Estimates from a network trained on simulations for known or invented materials (not simulated directly)

an ML model of a dielectric-dependent hybrid+SOC predicts that PbHf0.25Ti0.75O3/LaScO3 on Ba0.5Pb0.5Hf0.5Ti0.5O3(001) (remark: this method failed a lab check) has a valence band discontinuity ΔE_v (positive if higher in PbHf₀.₂₅Ti₀.₇₅O₃) of 0.94 eV.
ML-HSE06+D3 gives CuCd₂AlSe₄ in I-42m, No. 121 a predicted bandgap of 1.75 eV.
ML-DFT-HSE06 predicts that Cu₂(BO₃)F in R-3c, No. 167 has a predicted bandgap of 4.05 eV.
ML-r2SCAN+rVV10 predicts that amorphous Si95Cr5 oxynitride with 95% N (remark: a learned potential made the glass) has a modulus of elasticity in tension of 249 GPa.